Output of a DFT surrogate for possibly hypothetical materials (not simulated directly)

With ML-r2SCAN+rVV10, we obtain for monolayer GeS on Rh(111) a work of separation without relaxation of 2.50 J/m^2. Calculations on LaInV₂O₈ in Pmmm with ML-r²SCAN yield a hole eff. mass of 2.73 mₑ.